Output of a DFT surrogate:

Calculations on gallium selenide (0001) [P-6m2] on an aluminum carbide (0001) [R-3m] substrate with ML-r2SCAN+rVV10 with HSE06 band edges yield a valence offset (film less substrate) of -0.80 eV.
With ML-DFT (r2SCAN), we obtain for GaLa7O12 (space group P-42_1c, no. 114) an estimated band gap of 3.93 eV.
Calculations on NbSr on silica with ML-DFT (r2SCAN) (remark: a learned potential made the glass) yield a unrelaxed work of separation of 2.62 J/m².
Calculations on Cr2Mg3Si3O12 (space group Ia-3d, no. 230) with ML-hybrid DFT (HSE06) yield an electronic permittivity of 3.27.
Calculations on the (100) surface of Tl2WO3(TeO3) (space group P213) with ML-DFT (r2SCAN) yield an ionization potential of 6.27 eV.
Calculations on Ca3PN(110) [Pm-3m] on a K2Pt(110) [Fm-3m] substrate with ML-r2SCAN+rVV10 with HSE06 band edges yield a valence offset (film less substrate) of 1.28 eV.
Calculations on the In0.9375Ga0.0625As/In0.625Ga0.375As0.6875Sb0.3125 interface on a (110) InAs substrate with ML-HSE06 + SOC (remark: this method failed a lab check) yield an electron barrier from the first layer into the second of 0.18 eV.
Calculations on Na and Ag on each other's sites in K2Na14La7ZrAg16 (space group I4/mmm) (charge: 0) with ML-DFT (r2SCAN) yield an energy to exchange two nearby atoms of 0.09 eV.